Estimates for ideal, clean interfaces

film of TiRu (100) on Sm (0001) | estimated r2SCAN+rVV10 | work of separation 4.02 J/m²
film of TiRu (100) on V₃Si (110) | estimated r2SCAN+rVV10 | work of separation 5.31 J/m²
Im-3m Ra(110) on Pnma NiGe(101) | estimated r2SCAN+rVV10 | work of separation 1.82 J/m²
film of HgIn (011̄2) on NdPt₂ (111) | estimated r2SCAN+rVV10 | work of separation 2.37 J/m²
film of PdCoO₂ (011̄5) on MgAg (110) | estimated r2SCAN+rVV10 | work of separation 2.55 J/m²
film of BaZrO₃ (100) on KSmS₂ (101̄4) | estimated r2SCAN+rVV10 | work of separation 1.37 J/m²
Pm-3n Nb3Sn(100) on P63/mmc ZrNi3(10-10) | estimated r2SCAN+rVV10 | work of separation 4.15 J/m²
film of Pd₂₀Te₇ (011̄2) on HgCdO₂ (111̄) | estimated r2SCAN+rVV10 (remark: this method failed a lab check: work of separation) | work of separation 0.98 J/m²
film of NaErS₂ (101̄4) on CaZrO₃ (001) | estimated r2SCAN+rVV10 | work of separation 0.86 J/m²
film of Ag (111) on CuCl (111)A | estimated r2SCAN+rVV10 (remark: this method failed a lab check: work of separation) | work of separation 0.51 J/m²
film of YGe (010) on ZnSnP₂ (110) | estimated r2SCAN+rVV10 (remark: this method failed a lab check: work of separation) | work of separation 1.71 J/m²
film of CoSi (100) on CoGa₃ (100) | estimated r2SCAN+rVV10 | work of separation 2.8 J/m²
film of HfMo₂ (111) on LaZn (110) | estimated r2SCAN+rVV10 | work of separation 3.44 J/m²
Fddd InOF(011) on Fm-3m LiI(111) | estimated r2SCAN+rVV10 | work of separation 0.62 J/m²
film of FeS₂ (100) on MgTe (112̄0) | estimated r2SCAN+rVV10 | work of separation 0.6 J/m²
film of Cu₂CdSnS₄ (001) on GaP (110) | estimated r2SCAN+rVV10 | work of separation 0.48 J/m²
film of Pb₂ZrTiO₆ (100) [perovskite (110)] on MnF₂ (100) | estimated r2SCAN+rVV10 | work of separation 1.34 J/m²
I4/mmm TiGa3(101) on Pm-3n Mo3Ge(110) | estimated r2SCAN+rVV10 | work of separation 4.26 J/m²
Re (0001) on a Mg-terminated KMgF₃ (001) substrate | estimated r2SCAN+rVV10 (remark: this method failed a lab check: a work of adhesion's change between two substrates) | work of separation 0.54 J/m²
film of NbSe₂ (0001) on Bi₂O₃ (010) | estimated r2SCAN+rVV10 (remark: this method failed a lab check: work of separation) | work of separation 0.3 J/m²
film of Re (0001) on V₅Si₃ (100) | estimated r2SCAN+rVV10 | work of separation 5.1 J/m²
film of LaNbO₄ (221̄) on Ag₃AsS₄ (010) | estimated r2SCAN+rVV10 | work of separation 0.74 J/m²
film of body-centered cubic W (110) on PdHg (101) | estimated r2SCAN+rVV10 | work of separation 3.46 J/m²
film of DyH₂ (110) on VRh₃ (100) | estimated r2SCAN+rVV10 | work of separation 2.87 J/m²